BaS₃(100) on top of Pd₅B₂(100) by ML-r2SCAN+rVV10 (remark: this method failed a lab check) -> ideal work of separation 1.77 J/m2
Ga9Ni2Bi (space group P4/mmm) by ML-r²SCAN -> plasma energy 6.23 eV
monoclinic As₄S₄ (space group P2₁/c), P substitutional on S (P_S) by an ML model of the study of a defect (r2SCAN+rVV10, against HSE06's band edges) (remark: further charges may be stable) -> defect formation energy E_f (EF at midgap, most favorable chemical potentials) 1.15 eV
Rb2Mg(TeO3)2 (space group R-3m) by ML-r²SCAN -> hole effective mass mp* 6.4 m0
monoclinic GaHgAgS₃ (space group Cm), Hg-on-Ag antisite (Hg_Ag) by ML-HSE (remark: further charges may be stable) -> (0/+) donor level above the valence band 1.10 eV
Ru/F-terminated diamond(001) stack by ML-r²SCAN -> interfacial energy per unit area (γ_int) -0.89 J/m2
hexagonal Cr₄₇C₄₈S (space group P6̄2m), (213̄0) slab by ML-r²SCAN -> vacuum work function 4.38 eV
monoclinic CrSbTaSe₃ (space group P2₁/m) by ML-HSE -> estimated electronic band gap 0.00 eV
tetragonal CoNiYGe₂ (space group I4̄m2) by ML-r²SCAN -> shear modulus G 73 GPa
Ag(111) deposited on SiO₂(101) (α-cristobalite type) by ML-r2SCAN+rVV10 (remark: this method failed a lab check) -> ideal work of separation 0.30 J/m2
junction between Ga₀.₈₇₅In₀.₁₂₅Sb and GaSb grown on In₀.₂₅Al₀.₇₅As(001) by ML-HSE06 with spin–orbit coupling (remark: this method failed a lab check) -> valence-band offset (first layer minus the second layer) 0.06 eV
triclinic Mg₃Y₆O₂N₂H₂Te₆ (space group P1̄), (011̄) slab by ML-r²SCAN -> E_vac − E_VBM 4.88 eV
monoclinic C₁₀H₁₇O₂PSe (space group C2) by ML-r2SCAN+rVV10 -> average electron effective mass 4.0 m0
tetragonal Rb₂Ti₆O (space group I4/mmm) by ML-r²SCAN -> ΔEf -0.38 eV atom⁻¹
tetragonal PtMn (space group P4/mmm) by ML-r²SCAN -> average linear thermal expansivity at T = 300 K 10.7 ppm/°C
C2H7NO3S (space group P21/c) by ML-r2SCAN+rVV10 -> hole effective mass mp* 10.7 m0